Estimates, from a fitted model

Each compound, then its ML-estimated second-order elastic constant C11 [GPa]
Nb1.4Fe1.6 = 307
Zn0.15Cd0.85 = 104
Mo0.27Nb0.73 = 290
Fe0.77Mn0.23 (space group Fm-3m) = 187
Nb1 Pd1 Ti1 = 233
Zr1.89Zn2.11 (space group P4/mmm) = 139
Cl6 Cs2 I1 = 15.6
In1 Sc1 = 93